Q: What does ML-DFT-r2SCAN give for BaO6Sb2Zr [P-3m1, no. 164] (at 300 K)?
A: The phonon frequency below which 50% of the heat is carried is 45.3 cm^-1.

Q: What does ML-DFT-r2SCAN give for Cl4Cs2Mg [Pbam, no. 55] (at 300 K)?
A: The phonon frequency below which 50% of the heat is carried is 35.4 cm^-1.

Task: estimate the ML-DFT-r2SCAN result for AgCaO6Se2 [C2/c, no. 15] (at 300 K).
Answer: phonon frequency below which 50% of the heat is carried 46.0 cm^-1

Task: estimate the ML-DFT-r2SCAN result for Bi8Hf6Pd17Sb12Y9 [I-43d, no. 220] (at 300 K).
Answer: phonon frequency below which 50% of the heat is carried 27.8 cm^-1

Task: estimate the ML-r²SCAN+U result for As2Ni2O8Sr [R-3, no. 148] (at 300 K).
Answer: phonon frequency below which 50% of the heat is carried 97 cm^-1

Task: estimate the ML-r²SCAN+rVV10 result for SrMnIn4Se8 [P4/mmm] (at 300 K).
Answer: phonon frequency below which 50% of the heat is carried 31.5 cm^-1

Task: estimate the ML-DFT-r2SCAN result for post-titanite CaGe2O5 (at 300 K).
Answer: phonon frequency below which 50% of the heat is carried 81.9 cm^-1

Task: estimate the ML-DFT-r2SCAN result for MgO4W [Cmmm, no. 65] (at 300 K).
Answer: phonon frequency below which 50% of the heat is carried 88.9 cm^-1

Q: What does ML-DFT-r2SCAN give for In4MgS8Zn [P-4, no. 81] (at 300 K)?
A: The phonon frequency below which 50% of the heat is carried is 35.1 cm^-1.

Q: What does ML-DFT-r2SCAN give for GaAs5AuF11 [C2/m] (at 300 K)?
A: The phonon frequency below which 50% of the heat is carried is 27.9 cm^-1.

Q: What does ML-r²SCAN+rVV10 give for Ba9Ca3Sn4Te4S12 [P4/mmm] (at 300 K)?
A: The phonon frequency below which 50% of the heat is carried is 42.5 cm^-1.

Task: estimate the ML-DFT-r2SCAN result for AlAs6Bi2O24Y3 [I-4m2, no. 119] (at 300 K).
Answer: phonon frequency below which 50% of the heat is carried 52.5 cm^-1